Machine-learning estimates, not calculations

{"formula": "BaTiO3(210) [P4mm]/AlAs(110) [F-43m] junction", "xc": "ML-r²SCAN+rVV10", "interfacial work of separation [J/m²]": 1.01}
{"formula": "Pm-3m MgAu(111) on Im-3m Ta(110)", "xc": "ML-r²SCAN+rVV10", "interfacial work of separation [J/m²]": 3.17}
{"formula": "ZnGa2O4(110) [Fd-3m]/Ag2SeO4(011) [Fddd] junction", "xc": "ML-r²SCAN+rVV10", "interfacial work of separation [J/m²]": 1.29}
{"formula": "Bi4Se3(0001) [R-3m]/RbErO2(0001) [R-3m] junction", "xc": "ML-r²SCAN+rVV10", "remark": "this method failed a lab check: work of separation", "interfacial work of separation [J/m²]": 0.34}
{"formula": "Os(10-10) [P63/mmc]/TaN(10-10) [P-6m2] junction", "xc": "ML-r²SCAN+rVV10", "interfacial work of separation [J/m²]": 3.26}
{"formula": "HgIn(01-12) [R-3m]/BaSiF6(11-20) [R-3m] junction", "xc": "ML-r²SCAN+rVV10", "remark": "this method failed a lab check: work of separation", "interfacial work of separation [J/m²]": 0.26}
{"formula": "Ru(0001)/LaScO3(010) stack", "xc": "ML-r²SCAN+rVV10", "remark": "this method failed a lab check: a work of adhesion's change between two substrates", "interfacial work of separation [J/m²]": 1.49}
{"formula": "P4/mmm TiAl(001) on P2/c YTaO4(010)", "xc": "ML-r²SCAN+rVV10", "remark": "this method failed a lab check: work of separation", "interfacial work of separation [J/m²]": 2.04}
{"formula": "P6322 Ni3N(0001) on P4/nmm Ta2Se(001)", "xc": "ML-r²SCAN+rVV10", "interfacial work of separation [J/m²]": 1.57}
{"formula": "I41md TaP(101) on P63mc AlN(10-10)", "xc": "ML-r²SCAN+rVV10", "remark": "this method failed a lab check: work of separation", "interfacial work of separation [J/m²]": 1.88}
{"formula": "BiSe2(10-1) [C2/m]/RbTmS2(0001) [R-3m] junction", "xc": "ML-r²SCAN+rVV10", "interfacial work of separation [J/m²]": 0.61}
{"formula": "SrMg2N2(0001) [P-3m1]/WS2(0001) [P63/mmc] junction", "xc": "ML-r²SCAN+rVV10", "interfacial work of separation [J/m²]": 0.54}